A fitted model's guesses for real and hypothetical materials

We ran ML-r2SCAN with hybrid band edges on a-InBO3 deposited on InAlAs2 (remark: a learned potential made the glass; this method failed a lab check) and found that its conduction-band offset ΔEc (InBO3 minus InAlAs2) is -0.03 eV.
We ran ML-r2SCAN with hybrid band edges on a-Au0.7Ga0.3O1.5 deposited on GaN (remark: a learned potential made the glass; this method failed a lab check) and found that its conduction-band offset ΔEc (Au0.7Ga0.3O1.5 minus GaN) is 0.35 eV.
When a-Sr0.6Hf0.4O1.4 deposited on SiGe is calculated with ML-r2SCAN with hybrid band edges (remark: a learned potential made the glass; this method failed a lab check), the conduction-band offset ΔEc (Sr0.6Hf0.4O1.4 minus SiGe) is 1.84 eV.
When a-Ho0.6Er0.4O1.5 deposited on SiGe is calculated with ML-r2SCAN with hybrid band edges (remark: a learned potential made the glass; this method failed a lab check; 4f levels left out), the conduction-band offset ΔEc (Ho0.6Er0.4O1.5 minus SiGe) is 1.95 eV.